# Values estimated by a neural network for known or invented materials (not first-principles results)

crystal; symmetry; case; functional; remark; result
amorphous SiO2–crystalline NbWC2 interface; -; -; ML-r²SCAN; a learned potential made the glass; ideal work of separation with unrelaxed surfaces 0.72 J m-2
Zn3BeSe4; I-42m; -; ML-DD-r²SCANH with spin-orbit coupling; -; estimated VBM–CBM gap 3.36 eV
a-CoSiB (atomic ratio Co:Si:B = 76:21:3); -; -; ML-r²SCAN; a learned potential made the glass; formation energy -0.08 eV/atom
orthorhombic LuRhIn2(130) surface; No. 63; -; ML-r²SCAN; -; work function φ 4.01 eV
RbMn2I3; Cmcm; -; ML-r²SCAN and r²SCAN+rVV10; -; optical permittivity ε_opt 3.93
trigonal CaMg2WN4; No. 152; -; ML-r²SCAN; -; high-frequency dielectric constant ε∞ (r2SCAN) 5.03
langasite-type Sr3Ga3TaSi2O14; -; Ga_Si–Si_Ga double antisite, charge: 0; ML-r²SCAN; -; close anti-site pair energy 1.04 eV
monoclinic Na3BP2; No. 14; S incorporated on the P sublattice (S_P), optimal growth conditions for forming the defect; ML-r²SCAN with HSE06 band edges; further charges may be stable; defect formation enthalpy with the Fermi energy at midgap 1.78 eV